amorphous Ca61Li27Al12 oxide was studied in ML-r2SCAN with HSE06's shift (remark: a learned potential made the glass; this method failed a lab check), where its predicted Eg (Tauc) equals 4.72 eV.
amorphous Zr₀.₅₅Ta₀.₄₅O₂.₂₃ was studied in ML-r2SCAN with HSE06's shift (remark: a learned potential made the glass; this method failed a lab check), where its predicted Eg (Tauc) equals 4.81 eV.